# Surrogate-model predictions for real and hypothetical materials

Q: What does ML-r²SCAN with HSE06 band edges give for RhSn2 on Cd2SeTe(001) (remark: this method failed a lab check)?
A: The barrier height Φ_Bn is 0.07 eV.

Q: What does ML-r²SCAN with HSE06 band edges give for a Mg/6H-SiC(0001) Schottky junction (remark: this method failed a lab check)?
A: The barrier height Φ_Bn is 0.88 eV.

Task: estimate the ML-r²SCAN with HSE06 band edges result for Mo2B on Ge(111) (remark: this method failed a lab check).
Answer: barrier height Φ_Bn 0.58 eV

Task: estimate the ML-r²SCAN with HSE06 band edges result for ErAu on Si(001), with segregated Ir (remark: this method failed a lab check; 4f levels left out).
Answer: barrier height Φ_Bn 0.23 eV

Task: estimate the ML-r²SCAN with HSE06 band edges result for a TaB₂/4H-SiC(0001) Schottky junction (remark: this method failed a lab check).
Answer: barrier height Φ_Bn 0.29 eV

Q: What does ML-r²SCAN with HSE06 band edges give for a HfGe/SiGe(001) Schottky junction (remark: this method failed a lab check)?
A: The barrier height Φ_Bn is 0.58 eV.

Q: What does ML-r²SCAN with HSE06 band edges give for a RhSn₂/4H-SiC(0001) Schottky junction (remark: this method failed a lab check)?
A: The barrier height Φ_Bn is 1.46 eV.

Q: What does ML-r²SCAN with HSE06 band edges give for a Nb₂Se₃/AlGaN₂(101̄0) Schottky junction (remark: this method failed a lab check)?
A: The barrier height Φ_Bn is 2.02 eV.